Approximate values from a learned model for possibly hypothetical materials (not first-principles results)

| Compound | Functional | Remark | Interface separation energy [J m-2] |
|---|---|---|---|
| tetragonal Cs2HgO2(001) on cubic Ge(110) | ML-r2SCAN+rVV10 | this method failed a lab check | 0.26 |
| cubic GaP(110) on tetragonal ZrSiO4(100), lattice match 3 | ML-r2SCAN+rVV10 | this method failed a lab check | 0.83 |
| Fm-3m LaS(100) on Cmcm TaB(001) | ML-r2SCAN+rVV10 | this method failed a lab check | 2.10 |
| monoclinic Pt6Si5(001) on cubic BeSe(110) | ML-r2SCAN+rVV10 | this method failed a lab check | 0.92 |
| cubic NbN(100) on cubic Rb2PtCl6(100), lattice match 2 | ML-r2SCAN+rVV10 | this method failed a lab check | 0.41 |
| P21/m ZrS3(001) on Pnma NiSi(111) | ML-r2SCAN+rVV10 | this method failed a lab check | 1.31 |
| cubic CuAu3(110) on cubic Cu3NbSe4(100) | ML-r2SCAN+rVV10 | this method failed a lab check | 1.20 |
| I4/mmm Pt2Si(112) on Fm-3m Rb2Se(111) | ML-r2SCAN+rVV10 | this method failed a lab check | 0.56 |
| cubic GaP(110) on rhombohedral GaF3(01-12) | ML-r2SCAN+rVV10 | this method failed a lab check | 0.72 |
| cubic BaF2(110) on monoclinic Ta2O5(100) | ML-r2SCAN+rVV10 | this method failed a lab check | 0.73 |
| hexagonal Sr(10-10) on hexagonal Ti(0001) | ML-r2SCAN+rVV10 | this method failed a lab check | 1.79 |
| cubic Pt(100) on orthorhombic BaCu4S3(011) | ML-r2SCAN+rVV10 | this method failed a lab check | 2.35 |